Surrogate-model predictions

Calculations on the tetragonal Ba₂Nb₅O₉(001)/rock-salt NdS(100) interface with ML-predicted r2SCAN+rVV10 yield a work of separation per unit area of 2.03 J/m².